{"formula": "amorphous Au86Hf14 oxide", "xc": "ML-DFT-r2SCAN", "remark": "a learned potential made the glass", "static k value": 15.2}
{"formula": "amorphous SbPTe (atomic ratio Sb:P:Te = 50:5:45)", "xc": "ML-DFT-r2SCAN", "remark": "a learned potential made the glass", "static k value": 41.8}
{"formula": "amorphous Ti–Zr–Si–Sr–O (13 at.% Ti, 10.5 at.% Zr, 6.3 at.% Si, 5.3 at.% Sr and 64.9 at.% O)", "xc": "ML-DFT-r2SCAN", "remark": "a learned potential made the glass", "static k value": 17.3}
{"formula": "amorphous Zr85Mg15 oxynitride with 35% N", "xc": "ML-DFT-r2SCAN", "remark": "a learned potential made the glass", "static k value": 26.3}
{"formula": "amorphous Lu–Al–Si–Sr–O (12.3 at.% Lu, 12.3 at.% Al, 8.7 at.% Si, 6.3 at.% Sr and 60.5 at.% O)", "xc": "ML-DFT-r2SCAN", "remark": "a learned potential made the glass", "static k value": 10.0}
{"formula": "amorphous GeSeS (atomic ratio Ge:Se:S = 59:20:21)", "xc": "ML-DFT-r2SCAN", "remark": "a learned potential made the glass", "static k value": 20.5}
{"formula": "amorphous Zr–Zn–P–B–O (20.6 at.% Zr, 9.7 at.% Zn, 4.3 at.% P, 1.4 at.% B and 63.9 at.% O)", "xc": "ML-DFT-r2SCAN", "remark": "a learned potential made the glass", "static k value": 17.5}
{"formula": "amorphous In68Te32 oxide", "xc": "ML-DFT-r2SCAN", "remark": "a learned potential made the glass", "static k value": 16.9}
{"formula": "amorphous Zr42Al24Si22Hf12 oxynitride with 47% N", "xc": "ML-DFT-r2SCAN", "remark": "a learned potential made the glass", "static k value": 18.4}
{"formula": "amorphous GaInTeSe (atomic ratio Ga:In:Te:Se = 21:20:18:41)", "xc": "ML-DFT-r2SCAN", "remark": "a learned potential made the glass", "static k value": 16.8}
{"formula": "amorphous Si54B23Zr23 oxide", "xc": "ML-DFT-r2SCAN", "remark": "a learned potential made the glass", "static k value": 6.10}
{"formula": "amorphous Zr32Sn16Te37Se15", "xc": "ML-DFT-r2SCAN", "remark": "a learned potential made the glass", "static k value": 25.9}
{"formula": "amorphous La48Si25P15Ti12 oxide", "xc": "ML-DFT-r2SCAN", "remark": "a learned potential made the glass", "static k value": 15.3}
{"formula": "amorphous Ga–Zn–W–Zr–O (18.9 at.% Ga, 11.2 at.% Zn, 5 at.% W, 3.5 at.% Zr and 61.5 at.% O)", "xc": "ML-DFT-r2SCAN", "remark": "a learned potential made the glass", "static k value": 13.0}
{"formula": "amorphous Ta–Zr–Ti–O (12.5 at.% Ta, 9.4 at.% Zr, 9.4 at.% Ti and 68.8 at.% O)", "xc": "ML-DFT-r2SCAN", "remark": "a learned potential made the glass", "static k value": 22.7}
{"formula": "amorphous GeSbSeS (atomic ratio Ge:Sb:Se:S = 8:20:16:56)", "xc": "ML-DFT-r2SCAN", "remark": "a learned potential made the glass", "static k value": 12.7}
{"formula": "amorphous Si–La–P–O (23.1 at.% Si, 9.3 at.% La, 2.1 at.% P and 65.5 at.% O)", "xc": "ML-DFT-r2SCAN", "remark": "a learned potential made the glass", "static k value": 8.5}
{"formula": "amorphous Ge41W23B29H7 at 2.429 g/cm³", "xc": "ML-DFT-r2SCAN", "remark": "a learned potential made the glass", "static k value": 19.6}
{"formula": "amorphous TaInSe (atomic ratio Ta:In:Se = 18:4:78)", "xc": "ML-DFT-r2SCAN", "remark": "a learned potential made the glass", "static k value": 13.8}
{"formula": "amorphous SiN:H (33 at.% Si, 39 at.% N and 28 at.% H, ρ = 1.779 g/cm³)", "xc": "ML-DFT-r2SCAN", "remark": "a learned potential made the glass", "static k value": 4.96}
{"formula": "amorphous Te–Bi–O (28.2 at.% Te, 6.2 at.% Bi and 65.6 at.% O)", "xc": "ML-DFT-r2SCAN", "remark": "a learned potential made the glass", "static k value": 24.1}
{"formula": "amorphous Hf–Ti–B–O (16.4 at.% Hf, 9.4 at.% Ti, 9.1 at.% B and 65.2 at.% O)", "xc": "ML-DFT-r2SCAN", "remark": "a learned potential made the glass", "static k value": 16.5}
{"formula": "amorphous Ti–Nb–La–O (19.9 at.% Ti, 7 at.% Nb, 6.3 at.% La and 66.8 at.% O)", "xc": "ML-DFT-r2SCAN", "remark": "a learned potential made the glass", "static k value": 28.6}
{"formula": "amorphous SnGeTe (atomic ratio Sn:Ge:Te = 60:9:31)", "xc": "ML-DFT-r2SCAN", "remark": "a learned potential made the glass", "static k value": 36.7}